Rough figures, taken from calculations and perturbed at random.

This section concerns the Sb(01-12)–monolayer WSi2N4 interface, whose work of adhesion W_adh for rigid separation in approximate r²SCAN+rVV10 is about 0.21 J/m².
Approximate r²SCAN+rVV10 puts the work of adhesion W_adh for rigid separation for the Cu(111)–monolayer PbI2 interface at about 0.3 J/m².
The value we adopt for the approximate r2SCAN work of adhesion Wad for rigid separation of amorphous ZrO2 with a Sb3Ag metal gate (remark: a learned potential made the glass) is 0.72 J/m².
If approximate r2SCAN is used for amorphous HfO2 with a Ru3Zr metal gate (remark: a learned potential made the glass), the resulting work of adhesion Wad for rigid separation is about 3.26 J/m².
Our approximate r2SCAN estimate of the work of adhesion Wad for rigid separation for amorphous HfSiO4 with a largely disordered PtZr metal gate (remark: a learned potential made the glass) is 2.8 J/m².
When the ZrSiSe–monolayer TiS3 interface is treated with approximate r²SCAN+rVV10, the work of adhesion W_adh for rigid separation is about 0.19 J/m².
The predicted work of adhesion Wad for rigid separation for amorphous ZrO2 with an Al3Hf metal gate (remark: a learned potential made the glass), using approximate r2SCAN, is 2.8 J/m².
Going by approximate r2SCAN, the work of adhesion Wad for rigid separation for amorphous ZrO2 with a crystalline Ta3Ag metal gate (remark: a learned potential made the glass) should be about 3.14 J/m².
The work of adhesion Wad for rigid separation that approximate r2SCAN assigns to amorphous HfO2 with a crystalline V3HfN4 metal gate, interfacial oxygen 7 nm⁻² (remark: a learned potential made the glass) is 4.1 J/m².
The short answer is that the approximate r2SCAN work of adhesion Wad for rigid separation for amorphous ZrO2 with an Ag3Ru metal gate (remark: a learned potential made the glass) is 0.77 J/m².
Checked the approximate r²SCAN+rVV10 work of adhesion W_adh for rigid separation for the Cd(0001)–monolayer MoSSe (S side down) interface and got about 0.44 J/m².
The approximate r2SCAN work of adhesion Wad for rigid separation for amorphous HfO2 with a crystalline W3Mo metal gate, interfacial oxygen 7 nm⁻² (remark: a learned potential made the glass) is about 2.7 J/m².
Approximate r²SCAN+rVV10 predicts the work of adhesion W_adh for rigid separation for the NiSi2(111)–monolayer α-In2Se3 (tetrahedral In down) interface to be 0.12 J/m².
